At the ML-r²SCAN level, orthorhombic AgCu2Ga2 (Cmmm) shows a ΔEf of 0.00 eV/atom.
According to ML-r²SCAN, Ca2MgAu2 (P4/mbm) has a ΔEf of -0.69 eV/atom.
According to ML-r²SCAN, Co2TaO6 (P42/mnm) has a ΔEf of -1.84 eV/atom.
At the ML-r²SCAN level, LuU2O2Se3 (P2/m) shows a ΔEf of -2.60 eV/atom.
According to ML-r²SCAN, tetragonal Cu2Sn4Ti (P4/mmm) has a ΔEf of 0.00 eV/atom.
According to ML-r²SCAN+rVV10, monoclinic Ge2Lu3Ra6Sc (C2/m) has a ΔEf of -0.19 eV/atom.
According to ML-r²SCAN, CsPb12 (R-3) has a ΔEf of -0.04 eV/atom.
According to ML-r²SCAN+rVV10, triclinic RuSb3Sr3 (P1) has a ΔEf of -0.83 eV/atom.
According to ML-r²SCAN, Nb6VGa2Pt7 (Pmmm) has a ΔEf of -0.67 eV/atom.
According to ML-HSEsol, triclinic AlAs2CuSSi (P1) has a ΔEf of -0.45 eV/atom.
According to ML-HSE06, orthorhombic O7Te2Ti3Y2 (Amm2) has a ΔEf of -2.93 eV/atom.
According to ML-r²SCAN, hexagonal Al3Ge2PdSc3 (P-62m) has a ΔEf of -0.84 eV/atom.
At the ML-r²SCAN level, tetragonal Au2Mg2Sn (I4mm) shows a ΔEf of -0.39 eV/atom.
According to ML-r²SCAN+rVV10, orthorhombic AlF7S (Cmc2_1) has a ΔEf of -2.69 eV/atom.
At the ML-r²SCAN level, Al10S19 (P42/n) shows a ΔEf of -1.01 eV/atom.
According to ML-r²SCAN+rVV10, triclinic Cl9TaTe (P-1) has a ΔEf of -1.28 eV/atom.